Source of all values: a machine-learned model estimating the named method's output, not calculations or measurements. Some random noise has been added.

Modelling Sc at an interstitial site sitting between the Y2In (relaxed from COD 1539401) film and the Si(001) surface (remark: an idealized interface) with ML-r2SCAN, one finds that the bulk-to-interface transfer energy (dopant energy at the best interface site minus that in the semiconductor) is about -0.9 eV.
In this work, the segregation energy (final minus initial energy as the dopant leaves the semiconductor interior for the best interface site) for an extra Mn atom between lattice sites at the boundary between Ge(001) and a film of SrSi (remark: an idealized interface) at the ML-r2SCAN level is about -2.0 eV.
Density functional theory with ML-r2SCAN puts the interfacial dopant segregation energy for substitutional Te on the Si site in the interfacial region of Sb/Si(110) (remark: an idealized interface) at -1.0 eV.
Checked the ML-r2SCAN best-site segregation energy for the Nb3Sn/Si(110) interface with a single Bi atom replacing Si (remark: an idealized interface) and got about -1.21 eV.
Using ML-r2SCAN, we find that the interfacial segregation energy for interstitial O at the junction of amorphous Ti0.8Zr0.2O2 and Ge(001) (remark: an idealized interface; a learned potential made the glass) is -1.3 eV.
The ML-r2SCAN prediction for the dopant segregation energy (best interface site relative to the semiconductor interior, negative if the interface is preferred) of an interstitial Pt atom at the interface of NiGe on Si(110) (remark: an idealized interface) is -2.0 eV.
System: the Cu_i defect at the boundary between Si(001) and a film of TiN (remark: an idealized interface); functional: ML-r2SCAN; interfacial dopant segregation energy: -1.0 eV.
Property: best-site segregation energy; system: a substitutional Te atom located at the Ge(110)/C49-TiSi2 boundary (remark: an idealized interface); ML-r2SCAN value: about -2.61 eV.
What does ML-r2SCAN give for the energy of segregation (dopant at the optimal interface site minus dopant in the semiconductor) of Te substituting for Si at the boundary between Si(001) and a film of TiIr (remark: an idealized interface)? -1.6 eV.
The dopant segregation energy obtained with ML-r2SCAN for substitutional P on the Si site at the interface of Si(001) with an overlayer of amorphous Zr0.9Y0.1O1.95 (remark: an idealized interface; a learned potential made the glass) is about -0.9 eV.
As for the Al_Ge substitutional defect at the junction of HfSi2 and Ge(110) (remark: an idealized interface), the interface segregation energy (referenced to the dopant inside the semiconductor, negative if the best interface site attracts it) with ML-r2SCAN comes out at -0.5 eV.
The predicted minimum segregation energy (interface minus semiconductor interior, at the most favourable site) for the Zn/Si(001) heterointerface hosting Au at an interstitial site (remark: an idealized interface), using ML-r2SCAN, is -3.1 eV.
